Machine-learning estimates for possibly hypothetical materials

When single-layer platinum ditelluride/osmium(0001) is calculated with ML-r2SCAN+rVV10 with HSE06 band edges (remark: this method failed a lab check), the electron barrier is 1.02 eV.
When a mercury-for-selenium substitution (Hg_Se) in tetragonal AgMg2InSe4 (I-42m, no. 121) is calculated with ML-HSE (remark: further charges may be stable), the transition level above valence band (+1/0) is 1.42 eV.
When a (111) slab of tetragonal La2PTe3 (P4/nmm, no. 129) is calculated with ML-r2SCAN+rVV10, the work function is 4.05 eV.
We ran ML-r2SCAN+rVV10 with HSE06 band edges on interstitial O in MgZr(BO3)2 (R-3) (remark: further charges may be stable) and found that its transition level above valence band (+1/0) is 0.97 eV.
When Cu and Pd on each other's sites in NbPd6Cu (P4/mmm) (charge: 0) is calculated with ML-r²SCAN, the energy to exchange two nearby atoms is 0.13 eV.
When orthorhombic Th2ScIn3 (Pmm2, no. 25) is calculated with ML-GGA-PBEsol, the bulk modulus is 75 GPa.
We ran ML-r2SCAN with HSE06 band edges on scandium diboride deposited on silicon(110), with interfacial S (remark: this method failed a lab check) and found that its electron barrier is 0.42 eV.
We ran ML-r²SCAN on orthorhombic TbRu2Sn2 (Fddd, no. 70) and found that its bulk modulus is 116 GPa.
We ran ML-r²SCAN on Rb2CdSn2S4 (Iba2) and found that its electronic permittivity is 5.56.
We ran ML-r2SCAN+rVV10 on amorphous Si–Sb–Te (22 at.% Si, 31 at.% Sb and 47 at.% Te) (remark: a learned potential made the glass) and found that its formation energy is 0.06 eV/atom.
When cubic Ca3Si2Ta2O12 (Pn-3, no. 201) is calculated with ML-r2SCAN+U, the predicted band gap is 3.97 eV.
When orthorhombic PuMoWIO12 (Cmc21, no. 36) is calculated with ML-HSE06, on the structure from r2SCAN+U, the electronic permittivity is 4.28.
We ran ML-r2SCAN+rVV10 on a neutral sulfur vacancy (V_S) in triclinic ordered GeSe0.25S0.75 (P-1, no. 2) (S-rich) and found that its formation energy is 2.42 eV.
We ran ML-r2SCAN+rVV10 with HSE06 band edges on single-layer bismuth oxyiodide/silver(111) (remark: this method failed a lab check) and found that its electron barrier is -0.57 eV.
When a (10-11) slab of trigonal RePt11Bi6Sb12Te6 (P-3, no. 147) is calculated with an ML model of the study of adsorption in HSE06 (starting from r2SCAN's structures), the adsorption energy of H by HSE06 is -0.36 eV.
When hexagonal lanthanum(0001) deposited on SrGa4O7(001) is calculated with ML-r2SCAN+rVV10 (remark: this method failed a lab check), the work of separation is 2.72 J/m².
We ran ML-r2SCAN+rVV10 with HSE06 band edges on a LaMg3(100)/scandium nitride (100) Schottky contact (remark: this method failed a lab check) and found that its electron barrier is -0.12 eV.
When rhombohedral K2Ca12Zr3Co9As13 (R-3m, no. 166) is calculated with ML-r²SCAN, the shear modulus is 28.5 GPa.
When a strontium hafnate/KTa0.5Nb0.5O3 heterostructure on a (001) BaZr0.5Sn0.5O3 substrate is calculated with an ML model of a dielectric-dependent hybrid + spin-orbit coupling (remark: this method failed a lab check), the electron barrier from the first layer into the second is -2.76 eV.
We ran ML-r2SCAN+rVV10 on zinc telluride (100) deposited on tin disulfide (0001) (remark: this method failed a lab check) and found that its work of separation is 0.25 J/m².
When triclinic BaCo(CO3)2 (P-1, no. 2) is calculated with ML-r2SCAN+U, the bulk modulus is 79 GPa.
When a (100) slab of orthorhombic IrZn2Sb (Pnma, no. 62) is calculated with ML-r²SCAN, the work function is 4.47 eV.
When Al4In2W9O36 (P1) is calculated with ML-r2SCAN+U, the predicted band gap is 4.13 eV.
When amorphous Si64Ti36 oxynitride with 68% N is calculated with ML-r2SCAN+rVV10 (remark: a learned potential made the glass), the density is 3.32 g/cm³.